Estimates for ideal, clean interfaces

ErMg(110) (Pm-3m) grown on Ti3Ge(110) (I-4)
functional: ML-predicted r²SCAN+rVV10
ideal work of separation: 2.51 J m⁻²

V3Si(100) (Pm-3n) grown on KO(010) (Cmce)
functional: ML-predicted r²SCAN+rVV10
remark: this method failed a lab check: work of separation
ideal work of separation: 3.49 J m⁻²

NbAs2(20-1) (C2/m) grown on ZrO2(11-1) (P21/c)
functional: ML-predicted r²SCAN+rVV10
remark: this method failed a lab check: work of separation
ideal work of separation: 0.91 J m⁻²

ThCu2P2(10-11) (P-3m1) grown on HfS2(0001) (P-3m1)
functional: ML-predicted r²SCAN+rVV10
ideal work of separation: 0.64 J m⁻²

LaRh(010) (Cmcm) grown on Li3As(10-11) (P63/mmc)
functional: ML-predicted r²SCAN+rVV10
remark: this method failed a lab check: work of separation
ideal work of separation: 1.02 J m⁻²

HfB2(10-11) (P6/mmm) grown on Hf5Te4(110) (I4/m)
functional: ML-predicted r²SCAN+rVV10
ideal work of separation: 1.8 J m⁻²

TiSi2(010) (Fddd) grown on Ni3Ge(100) (Pm-3m)
functional: ML-predicted r²SCAN+rVV10
ideal work of separation: 5.08 J m⁻²

Ni(111) bonded to ZnGa2O4(001)
functional: ML-predicted r²SCAN+rVV10
remark: this method failed a lab check: a work of adhesion's change between two substrates
ideal work of separation: 1.67 J m⁻²

CsN3(100) (I4/mcm) grown on CaI2(0001) (P-3m1)
functional: ML-predicted r²SCAN+rVV10
ideal work of separation: 0.18 J m⁻²

Cu(001) bonded to Ti-ended Ti3AlC2(0001)
functional: ML-predicted r²SCAN+rVV10
remark: this method has passed no lab check, and failed one on pairs that react
ideal work of separation: 4.26 J m⁻²

TaNi2(001) (I4/mmm) grown on NiSi2(110) (Fm-3m)
functional: ML-predicted r²SCAN+rVV10
ideal work of separation: 4.07 J m⁻²

ThTe(111) (Pm-3m) grown on Ti2GaC(0001) (P63/mmc)
functional: ML-predicted r²SCAN+rVV10
ideal work of separation: 2.73 J m⁻²

P21/m TiS3(001) on C2/c LaNbO4(110)
functional: ML-predicted r²SCAN+rVV10
ideal work of separation: 0.46 J m⁻²

V(110) (Im-3m) grown on YCu5(11-21) (P6/mmm)
functional: ML-predicted r²SCAN+rVV10
ideal work of separation: 3.57 J m⁻²

KCl(110) (Fm-3m) grown on BeAl2O4(010) (Pnma)
functional: ML-predicted r²SCAN+rVV10
ideal work of separation: 0.48 J m⁻²

Sn(110) (I41/amd) grown on NaInSe2(10-14) (R-3m)
functional: ML-predicted r²SCAN+rVV10
remark: this method failed a lab check: work of separation
ideal work of separation: 0.44 J m⁻²

InBi(001) (P4/nmm) grown on InTe(100) (Fm-3m)
functional: ML-predicted r²SCAN+rVV10
ideal work of separation: 0.4 J m⁻²

SrMg(100) (Pm-3m) grown on BaMg2Sb2(0001) (P-3m1)
functional: ML-predicted r²SCAN+rVV10
remark: this method failed a lab check: work of separation
ideal work of separation: 1.05 J m⁻²

NiTe2(0001) (P-3m1) grown on SrZn2As2(0001) (P-3m1)
functional: ML-predicted r²SCAN+rVV10
remark: this method failed a lab check: work of separation
ideal work of separation: 0.45 J m⁻²

Sb(0001) bonded to zinc blende-structured BN(110)
functional: ML-predicted r²SCAN+rVV10
remark: this method failed its lab check
ideal work of separation: 0.46 J m⁻²

Pa-3 PdAs2(100) on F-43m TiCoSb(100)
functional: ML-predicted r²SCAN+rVV10
remark: this method failed a lab check: work of separation
ideal work of separation: 2.56 J m⁻²

Co(10-10) (P63/mmc) grown on PtCoO2(0001) (R-3m)
functional: ML-predicted r²SCAN+rVV10
ideal work of separation: 5.22 J m⁻²

MnIr(110) (P4/mmm) grown on AlTi4N3(0001) (P63/mmc)
functional: ML-predicted r²SCAN+rVV10
ideal work of separation: 5.27 J m⁻²

Pb(111) (Fm-3m) grown on KHoS2(0001) (R-3m)
functional: ML-predicted r²SCAN+rVV10
remark: this method failed a lab check: work of separation
ideal work of separation: 0.21 J m⁻²